Estimated by a model fitted to DFT

compound; symmetry; system; functional; remark; result
monoclinic HfO2; P21/c; La on Hf's site next to Na on Hf's site; surrogate DFT-HSE06; -; binding energy (positive if they attract) (La_Hf(0) + Na_Hf(0) → La_Hf–Na_Hf(0)) 0.99 eV
gallium nitride; -; complex formed by a Fe dopant on a Ga site and a Sr dopant on a Ga site; ML-DFT-HSE06; -; binding energy (positive if they attract) (between neutral defects) 0.41 eV
α-alumina; R-3c, No. 167; complex formed by a Hf dopant on an Al site and a S dopant on an O site; estimated DFT-HSE06; shallow levels aren't counted; transition level above valence band (+5/+3) 0.2 eV
4H-silicon carbide; -; complex formed by a Zn dopant on a Si site and an interstitial Li atom; ML-estimated DFT-HSE06; -; binding energy (positive if they attract) (Zn_Si(-1) + Li_i(+1) → Zn_Si–Li_i(0)) 1.11 eV
α-quartz silica; -; complex formed by a Na dopant on a Si site and interstitial Si; estimated DFT-HSE06; shallow levels aren't counted; transition level above valence band (+1/0) 3.53 eV
silicon; -; complex formed by a substitutional Bi atom and a substitutional Lu atom; surrogate DFT-HSE06; -; binding energy (positive if they attract) (Bi_Si(+1) + Lu_Si(0) → Bi_Si–Lu_Si(+1)) 0.42 eV